Estimated by a model fitted to DFT

With ML-r2SCAN+rVV10, we obtain for the trigonal Pr$_2$O$_2$S(0001)/tetragonal LaOCl(001) interface a work of separation of 0.41 J/m².

Calculations on the cubic CaO(100)/cubic KZnF$_3$(110) interface with ML-r2SCAN+rVV10 yield a work of separation of 0.84 J/m².

Calculations on Cmcm CaTi2O4(021) on Im-3m W(110) with ML-r2SCAN+rVV10 yield a work of separation of 3.81 J/m².

Calculations on the tetragonal ZrS(001)/hexagonal CuScO$_2$(11-22) interface with ML-r2SCAN+rVV10 (remark: this method failed a lab check: work of separation) yield a work of separation of 0.97 J/m².

With ML-r2SCAN+rVV10, we obtain for the hexagonal NbN(10-10)/trigonal Ti$_2$O(10-10) interface a work of separation of 4.55 J/m².

With ML-r2SCAN+rVV10, we obtain for Fm-3m Ag(110) on Cmc21 MoP2(010) a work of separation of 1.48 J/m².

Calculations on the hexagonal TaGe$_2$(10-11)/cubic Al(111) interface with ML-r2SCAN+rVV10 yield a work of separation of 2.3 J/m².

Calculations on the cubic LaMg$_3$(100)/hexagonal YB$_2$(10-11) interface with ML-r2SCAN+rVV10 yield a work of separation of 1.94 J/m².

With ML-r2SCAN+rVV10, we obtain for the cubic HfRu(111)/cubic LiGa(111) interface a work of separation of 3.51 J/m².

With ML-r2SCAN+rVV10, we obtain for Cmcm Hf3AlN(021) on R-3m CaCN2(01-12) (remark: this method failed a lab check: work of separation) a work of separation of 1.05 J/m².

Calculations on the orthorhombic BaPd(111)/hexagonal InGaO$_3$(10-10) interface with ML-r2SCAN+rVV10 (remark: this method failed a lab check: work of separation) yield a work of separation of 1.63 J/m².

With ML-r2SCAN+rVV10, we obtain for Fm-3m Pt(100) on I4/mmm In(001) a work of separation of 3.78 J/m².